Wherever a method is named below, the value is a machine-learned estimate of what it would give, not a calculation or measurement. Some random noise has been added.

The value we adopt for the surrogate r2SCAN meta-GGA bulk-to-interface segregation energy of H at an interstitial site at the boundary between Si(001) and a film of Er5Si3 (Mn5Si3 type) (remark: an idealized interface) is -1.35 eV.
With surrogate r2SCAN meta-GGA, the interface segregation energy for N substituting for Si where Hf5Ge3 meets SiGe(110) (remark: an idealized interface) is -4.9 eV.
[surrogate r2SCAN meta-GGA] The segregation energy (dopant energy at the best interface site minus that inside the semiconductor) for Ga (α-gallium) on Si(001) with an extra Na atom between lattice sites at the interface (remark: an idealized interface) is -1.99 eV.
Checked the surrogate HSE06 hybrid DFT binding energy (positive if they attract) (between neutral defects) for the yttrium-hydrogen pair (Y_Si–Hᵢ) in zinc-blende SiGe (atomically ordered alloy) and got 2.21 eV.
Going by surrogate HSE06 hybrid DFT, the complex binding energy (neutral pair from neutral constituents, energy cost of separating the pair) for a defect pair of boron at a substitutional site and a ruthenium interstitial (B_Si–Ru_i) in silicon should be about 1.43 eV.
Question: For substitutional Ga on the Mo site and F substituting for Se in adjacent positions in the MoSe2 monolayer lattice (remark: all defects neutral), what is the binding energy in surrogate HSE06 hybrid DFT? Answer: 2.24 eV.
According to surrogate r²SCAN+rVV10, the interfacial work of separation (both surfaces relaxed, impurity retained by the one that binds it more strongly) for Ag(111) deposited over O at 9.6 atoms per nm² on Mo5Si3(101) (W5Si3 type) (remark: this method has passed no lab check, and failed one on pairs that react) equals 0.94 J/m2.
Based on surrogate HSE06 hybrid DFT, the pair binding energy for neutral defects (energy released on pairing) for a N interstitial defect complexed with vanadium incorporated on the In sublattice in indium(III) phosphide is estimated at 3.2 eV.
What does surrogate HSE06 hybrid DFT give for the total cluster binding energy of a complex of one vacancy and one Te and one C on adjoining lattice sites in Si (remark: all defects neutral)? 3.76 eV.
The surrogate HSE06 hybrid DFT result for the binding energy (positive if they attract) (between neutral defects) of the Zn(Ga)-Ti(i) complex in 3C-gallium phosphide is 2.3 eV.
Modelling Pd on Si's site next to interstitial B in diamond cubic Si (Fd-3m) with surrogate HSE06 hybrid DFT, one finds that the pairing energy for neutral pair from neutral constituents (> 0 is attractive) is 3.74 eV.
In the surrogate r2SCAN meta-GGA description of Al-ended Ti2AlC(0001) (211 MAX type) covered first with B at a coverage of 1/4 ML and then with Co(0001) (remark: not checked against measurements), the relaxed work of separation (cost per unit area of detaching the film, with the impurity on the more favourable face) is 4.3 J/m2.
